## LaAu2SiS4 (I222)
ML-r²SCAN+rVV10 results
F_vib including zero-point energy at 50 K: 36.3 meV atom⁻¹

## Zn7CdSiC7O24 (R-3c)
ML-r2SCAN results
F_vib including zero-point energy at 50 K: 101.0 meV atom⁻¹

## CrO3 (chromium(VI) oxide) (P-1)
ML-r2SCAN results
F_vib including zero-point energy at 50 K: 79.7 meV atom⁻¹

## Ho2ZnS4 (Pnma)
ML-r²SCAN+rVV10 results
F_vib including zero-point energy at 50 K: 34.4 meV atom⁻¹

## RhPt2O6 (P-31m)
ML-r2SCAN results
F_vib including zero-point energy at 50 K: 75.9 meV atom⁻¹

## ZnAlNS (R3m)
ML-r2SCAN results
F_vib including zero-point energy at 50 K: 66.6 meV atom⁻¹

## Ho2Si2O7 (P21/c)
ML-r2SCAN results
F_vib including zero-point energy at 50 K: 83.4 meV atom⁻¹

## Ni4Rh (Pm-3m)
ML-r2SCAN results
F_vib including zero-point energy at 50 K: 35.5 meV atom⁻¹

## TaW8Mo3 (C2/m)
ML-r2SCAN results
F_vib including zero-point energy at 50 K: 31.9 meV atom⁻¹

## C4H4ClN2CsO3 (C2/c)
ML-r²SCAN+rVV10 results
F_vib including zero-point energy at 50 K: 169.6 meV atom⁻¹

## SnGa2 (Fm-3m)
ML-r2SCAN results
F_vib including zero-point energy at 50 K: 17.4 meV atom⁻¹

## Sr3Yb2O6 (I4/mmm)
ML-r²SCAN+U results
F_vib including zero-point energy at 50 K: 46.5 meV atom⁻¹

## Ba3Zr3NiS10 (Cm)
ML-r2SCAN results
F_vib including zero-point energy at 50 K: 32.6 meV atom⁻¹

## Na2GeNi(NO2)6 (Fmmm)
ML-r2SCAN results
F_vib including zero-point energy at 50 K: 89.3 meV atom⁻¹

## K2PbCu(NO2)6 (potassium lead copper nitrite) (Fmmm)
ML-r2SCAN results
F_vib including zero-point energy at 50 K: 80.2 meV atom⁻¹

## Sc7BBr12 (R3)
ML-r2SCAN results
F_vib including zero-point energy at 50 K: 29.7 meV atom⁻¹

## KAsS2 (Cc)
ML-r2SCAN results
F_vib including zero-point energy at 50 K: 30.6 meV atom⁻¹

## NaYSiO4 (P-4m2)
ML-r2SCAN results
F_vib including zero-point energy at 50 K: 75.5 meV atom⁻¹

## La9HfPIr7 (P-62m)
ML-r2SCAN results
F_vib including zero-point energy at 50 K: 16.1 meV atom⁻¹

## GaAl3P4 (Pmc21)
ML-r2SCAN results
F_vib including zero-point energy at 50 K: 54.6 meV atom⁻¹

## Ba2HfIrO6 (Cmmm)
ML-r2SCAN results
F_vib including zero-point energy at 50 K: 53.9 meV atom⁻¹

## YNbGa2P6Rh5 (Pmn21)
ML-r2SCAN results
F_vib including zero-point energy at 50 K: 41.9 meV atom⁻¹

## Ti4O9 (R-3)
ML-r²SCAN+rVV10 results
F_vib including zero-point energy at 50 K: 72.8 meV atom⁻¹

## BaP (Pbca)
ML-r²SCAN+rVV10 results
F_vib including zero-point energy at 50 K: 26.1 meV atom⁻¹

## LiCaLa (R3m)
ML-r2SCAN results
F_vib including zero-point energy at 50 K: 23.4 meV atom⁻¹

## KNO2 (potassium nitrite) (Cm)
ML-r2SCAN results
F_vib including zero-point energy at 50 K: 69.1 meV atom⁻¹

## ZnThSbP (Cc)
ML-r²SCAN+rVV10 results
F_vib including zero-point energy at 50 K: 27.5 meV atom⁻¹

## LaCaPTe (R3m)
ML-r²SCAN+rVV10 results
F_vib including zero-point energy at 50 K: 26.7 meV atom⁻¹

## KP (potassium monophosphide) (Pbca)
ML-r²SCAN+rVV10 results
F_vib including zero-point energy at 50 K: 31.0 meV atom⁻¹

## Cu2GeSe3 (copper germanium selenide) (Cc)
ML-r2SCAN results
F_vib including zero-point energy at 50 K: 26.8 meV atom⁻¹

## Ni2O2Cl3 (C2/c)
ML-r2SCAN results
F_vib including zero-point energy at 50 K: 49.4 meV atom⁻¹

## CsAl3P6O20 (Aea2)
ML-r2SCAN results
F_vib including zero-point energy at 50 K: 100.7 meV atom⁻¹